# Surrogate-model predictions for known or invented materials (not calculations)

## AlGaN2(0001) covered by MgRh
ML-r2SCAN with HSE06 band edges results
remark: this method failed a lab check
electron injection barrier: 1.9 eV

## diamond(110) covered by ZrRuSi
ML-r2SCAN with HSE06 band edges results
remark: this method failed a lab check
electron injection barrier: 4.3 eV

## ZnO(000-1) covered by Gd3Si5
ML-r2SCAN with HSE06 band edges results
remark: this method failed a lab check; 4f levels left out
electron injection barrier: -0.2 eV

## CdZnTe2(110) covered by Zr5Si3
ML-r2SCAN with HSE06 band edges results
remark: this method failed a lab check
electron injection barrier: 0.4 eV

## SiGe(001) covered by ScCo
ML-r2SCAN with HSE06 band edges results
remark: this method failed a lab check
electron injection barrier: 0.3 eV

## BeTe(001) covered by WB2
ML-r2SCAN with HSE06 band edges results
remark: this method failed a lab check
electron injection barrier: 1.7 eV

## SiGe(110) covered by CaAl2
ML-r2SCAN with HSE06 band edges results
remark: this method failed a lab check
electron injection barrier: 0.7 eV

## diamond(001) covered by ScAs
ML-r2SCAN with HSE06 band edges results
remark: this method failed a lab check
electron injection barrier: 4.2 eV